{"formula": "Sc8C3O3Sr", "sg": "R-3m", "xc": "ML-r²SCAN", "ħω of the lowest plasmon [eV]": 12}
{"formula": "orthorhombic ScSi2NiRh2Pb2", "sg": "Pmmm", "xc": "ML-r²SCAN", "ħω of the lowest plasmon [eV]": 16}
{"formula": "hexagonal Zr6IrSn2", "sg": "P-62m", "xc": "ML-r²SCAN", "ħω of the lowest plasmon [eV]": 16}
{"formula": "orthorhombic Mg2W3Zn3", "sg": "Pmmm", "xc": "ML-r²SCAN", "ħω of the lowest plasmon [eV]": 17}